# Predictions of a model fitted to DFT (not simulated directly)

Within ML-r²SCAN, the V_Ag⁰ defect in TiAg₃ in No. 221 (Ag-rich conditions) is found to have a ΔEf of 1.06 eV.
The V_C⁰ defect in CsPr(CO₃)₂ in No. 2 (C-rich conditions) was studied in ML-r²SCAN+U, where its ΔEf equals 7.01 eV.
The V_Sr⁰ defect in Ba₄Sr₃TaAs₅ in No. 62 (Sr-rich conditions) was studied in ML-r²SCAN+rVV10, where its ΔEf equals 1.27 eV.
Within ML-r²SCAN, a neutral Hf vacancy in Hf6GeLa2 in P-62m (Hf-rich) is found to have a ΔEf of 1.95 eV.
Within ML-r²SCAN+rVV10, the V_In⁰ defect in IrIn₆Bi₂ in No. 38 (In-rich conditions) is found to have a ΔEf of 0.48 eV.
The V_Al⁰ defect in Y₆Mg₈Al₃Co₄ in No. 187 (Al-rich conditions) was studied in ML-r²SCAN, where its ΔEf equals 1.63 eV.
A neutral Ag vacancy in Na2AgTbF6 in P21/c (Ag-rich) was studied in ML-r²SCAN, where its ΔEf equals 0.99 eV.
Within ML-r²SCAN+U, a neutral O vacancy in Tc2Sc2O7 in Fd-3m (O-rich) is found to have a ΔEf of 4.30 eV.
The v_O⁰ defect in Ta₂VO₇ in No. 9 (O-rich conditions) was studied in ML-r²SCAN+U, where its ΔEf equals 3.74 eV.
A neutral Hf vacancy in Ca4Hf3ZrO12 in P-1 (Hf-rich) was studied in ML-r²SCAN, where its ΔEf equals 16.49 eV.
A neutral O vacancy in Gd6BO6N3 in Cmcm (O-rich) was studied in ML-r²SCAN, where its ΔEf equals 6.17 eV.
A neutral O vacancy in Ge4SiO4Te2Se4 in I-4 (O-rich) was studied in ML-r²SCAN, where its ΔEf equals 3.70 eV.